# Surrogate-model predictions for known or invented materials (not calculations)

## neodymium thulium telluride NdTm₃Te₆ (#11), at 300 K
ML-r2SCAN results
isotope-pure lattice thermal conductivity (LTC): 1.69 W/(m·K)